Rough figures, taken from calculations and perturbed at random

approximate r2SCAN gives C_N bound to a nearest-neighbour N vacancy in the 0 charge state in bulk hexagonal BN a migration barrier (in all three dimensions) of 6.29 eV.
approximate r2SCAN gives the interstitial Ni atom carrying total charge +2 in GeO2 (α-quartz, unpaired electrons: 2) a migration enthalpy (along [0 0 1]) of 0.2 eV.
approximate r2SCAN gives Cr_int in charge state +2 in Si2N2O [Cmc21] (orthorhombic, unpaired electrons: 4) a hopping barrier for long-range diffusion (along [0 0 1]) of 0.51 eV.
approximate r2SCAN gives Al interstitial [+1] in SnO (tetragonal) (remark: r2SCAN's barrier changed by +0.39 eV from the smaller supercell to the larger, so it may not be converged in the cell's size) a migration enthalpy (within the (0 0 1) plane) of 1.88 eV.
approximate HSE06 predicts that La on the Ti site paired with a Ti vacancy, q = -5 in TiO2 (rutile) (remark: The guest and the vacancy have formal charges of one sign, so they may repel, and be kept together only by the definition) has a migration barrier (in all three dimensions) of 1.98 eV.
approximate r2SCAN predicts that Cl(O) diffusing via V(O), q = +3 in rutile SnO2 has a rate-limiting migration barrier (in all three dimensions) of 2.24 eV.
approximate HSE06 gives N migration by the interstitial mechanism in YOF [R-3m] (rhombohedral, charge -3) (remark: In r2SCAN a form with the displaced host atom further from the guest, or the host further rearranged, lies up to 0.5 eV below the lowest compact form; In r2SCAN the search met a form with two or more host atoms on other elements' sites, 1.3 eV under the path's top) a migration barrier (within the (0 0 1) plane) of 2.47 eV.
approximate HSE06 predicts that Pd on interstitial sites [0] in WS2 [P63/mmc] (bulk 2H) has a migration energy (within the (0 0 1) plane) of 0.13 eV.
approximate r2SCAN predicts that diffusing Ta interstitials in the +2 charge state in LaAlO3 (rhombohedral, unpaired electrons: 1) has a kinetic barrier to long-range diffusion (in all three dimensions) of 1.43 eV.
approximate r2SCAN predicts that interstitially diffusing P in charge state +5 in crystalline InGaZnO4, with Ga and Zn ordered in rows (remark: In r2SCAN a form with the displaced host atom further from the guest, or the host further rearranged, lies up to 0.3 eV below the lowest compact form) has a rate-limiting migration barrier (along [0 1 0]) of 2.57 eV.
approximate r2SCAN gives P_Si with a neighbouring V_Si in NiSi (orthorhombic) an activation energy for migration (at least along [0 1 0]) of 1.25 eV.
approximate r2SCAN gives diffusing He interstitials, q = 0 in zinc-blende ZnTe a migration barrier (in all three dimensions) of 0.59 eV.
approximate r2SCAN predicts that P on interstitial sites, q = -1 in Si3N4 (β-phase) has a kinetic barrier to long-range diffusion (along [0 0 1]) of 0.2 eV.
approximate r2SCAN predicts that interstitial Mo [+2] in ZrSiO4 (zircon-type, unpaired electrons: 2) has a migration barrier (along [0 0 1]) of 1.58 eV.
approximate HSE06 predicts that Sn migration by the vacancy mechanism in Ge [Fd-3m] (diamond-cubic, on Ge's site, paired with a vacancy of Ge, charge -1, unpaired electrons: 1) (remark: At the lowest form or the saddle a carrier is only weakly bound, and spreads over much of the supercell; The program warned of excitonic_instability at the lowest form or on the highest hop, so an electronic state may not be the lowest) has a migration barrier (in all three dimensions) of 0.78 eV.
approximate r2SCAN gives the -1 state of substitutional Al on the Si sublattice diffusing with a Si vacancy in Si [Fd-3m] (diamond-cubic) (remark: In r2SCAN, at the lowest form, the triplet lies only +0.06 eV from the closed shell before it relaxes, and it has a path only in the smaller cell) a diffusion barrier (in all three dimensions) of 1.19 eV.
approximate r2SCAN gives the -2 state of the O interstitial in YF3 [Pnma] (orthorhombic) a migration barrier (within the (1 0 0) plane) of 1.84 eV.
approximate r2SCAN predicts that O-site Cl with an adjacent O vacancy [+1] in hexagonal La2O3 (remark: If the spin changes on the way, to 2 unpaired electrons, the barrier in r2SCAN could be as low as 2.40 eV; If the spin changes on the way, to 2 unpaired electrons, the barrier in HSE06 could be as low as 2.57 eV) has a migration enthalpy (within the (0 0 1) plane) of 2.46 eV.
approximate r2SCAN predicts that Na(i) carrying total charge +1 in bulk 2H-WSe2 (remark: r2SCAN's barrier changed by -0.11 eV from the smaller supercell to the larger, so it may not be converged in the cell's size) has a migration barrier (within the (0 0 1) plane) of 1.5 eV.
approximate r2SCAN gives interstitial La atoms with charge +3 in zinc-blende AlAs (remark: In r2SCAN a form with the displaced host atom further from the guest, or the host further rearranged, lies up to 0.2 eV below the lowest compact form) an activation energy for migration (in all three dimensions) of 0.32 eV.
approximate r2SCAN gives F migration by the interstitial mechanism in BAs [F-43m] (zinc-blende, charge -1) a migration barrier (in all three dimensions) of 1.05 eV.
approximate r2SCAN predicts that Sn in interstitial configuration in the +4 charge state in AlN (wurtzite) (remark: r2SCAN's barrier changed by -0.40 eV from the smaller supercell to the larger, so it may not be converged in the cell's size; In r2SCAN a form with the displaced host atom further from the guest, or the host further rearranged, lies up to 0.5 eV below the lowest compact form) has a migration barrier (within the (0 0 1) plane) of 2.83 eV.
approximate HSE06 gives Zn migration by the vacancy mechanism in Y2O3 [Ia-3] (bixbyite, on Y's site, paired with a vacancy of Y, charge -4) (remark: The guest and the vacancy have formal charges of one sign, so they may repel, and be kept together only by the definition) a migration barrier (in all three dimensions) of 2.48 eV.
approximate HSE06 gives interstitial Fe atoms, q = +1 in zinc-blende GaAs (unpaired electrons: 3) (remark: The search reached its limit of time before it had tried every likely hop, so a lower path is likelier than usual) a rate-limiting migration barrier (in all three dimensions) of 0.33 eV.
approximate r2SCAN gives vacancy-mediated carbon diffusion in BeO [P63mc] (wurtzite, on O's site, paired with a vacancy of O, charge -2) (remark: At the highest saddle the closed shell isn't the lowest electronic state) a hopping barrier for long-range diffusion (within the (0 0 1) plane) of 5.3 eV.
approximate HSE06 gives Co(i) in the +1 charge state in LiTaO3 [R3c] (rhombohedral, unpaired electrons: 2) a rate-limiting migration barrier (within the (0 0 1) plane) of 0.78 eV.
approximate r2SCAN gives vanadium interstitial migration in zinc blende cadmium telluride (q=+2, unpaired electrons: 3) (remark: The search reached its limit of time before it had tried every likely hop, so a lower path is likelier than usual; By the program's test, r2SCAN's top is a crossing of two electronic states, and not a smooth saddle) a ΔEm for 3D migration of 0.84 eV.
approximate r2SCAN gives interstitial N, q = -1 in Al2O3 [C2/m] (θ-phase) a kinetic barrier to long-range diffusion (along [0 1 0]) of 1.23 eV.
approximate r2SCAN predicts that interstitial Pd carrying total charge +2 in HfSiO4 [I41/amd] (zircon-type) has a migration barrier (along [0 0 1]) of 0.93 eV.
approximate r2SCAN predicts that O interstitial in Ru [P63/mmc] (hcp) has a migration enthalpy (along [0 0 1]) of 1.15 eV.
approximate r2SCAN gives Ge on the Ti site paired with a Ti vacancy in hcp Ti a hopping barrier for long-range diffusion (within the (0 0 1) plane) of 0.66 eV.
approximate r2SCAN predicts that Au_i carrying total charge +1 in Ga2O3 [C2/m] (β-phase) has a kinetic barrier to long-range diffusion (along [0 1 0]) of 0.51 eV.